Task: estimate the ML-HSE06 with spin–orbit coupling result for the interface of GaAlP (Ga content 81.25%) with In0.875Al0.0625Ga0.0625P on a (001) In0.25Ga0.75As substrate (remark: this method failed a lab check).
Answer: hole barrier from the first layer into the second 0.17 eV